crystal & functional & remark & Young's modulus [GPa] \\
\hline
glassy Sn$_{0.49}$In$_{0.32}$Ga$_{0.19}$O$_{x}$ & ML-r²SCAN+rVV10 & a learned potential made the glass & 122 \\
amorphous P70Lu23Al7 oxide & ML-r²SCAN+rVV10 & a learned potential made the glass & 58 \\
amorphous Zr38Hf36La26 oxynitride with 40% N & ML-r²SCAN+rVV10 & a learned potential made the glass & 123 \\
glassy Si$_{0.76}$Ti$_{0.18}$Hf$_{0.06}$O$_{x}$ & ML-r²SCAN+rVV10 & a learned potential made the glass & 65 \\
glassy silicon aluminum oxynitride (Al/(Si+Al) = 0.41, N/(N+O) = 0.19) & ML-r²SCAN+rVV10 & a learned potential made the glass & 123 \\
glassy Ti$_{0.73}$O$_{0.14}$Al$_{0.07}$C$_{0.06}$ (2.235 g/cc) & ML-r²SCAN+rVV10 & a learned potential made the glass & 132 \\
glassy Si$_{0.54}$B$_{0.41}$Fe$_{0.05}$ & ML-r²SCAN & a learned potential made the glass; the modulus is about 15% above a fully relaxed glass's & 125 \\
glassy Bi$_{0.74}$Al$_{0.12}$Zr$_{0.1}$Ta$_{0.04}$O$_{1.59}$ & ML-r²SCAN+rVV10 & a learned potential made the glass & 54 \\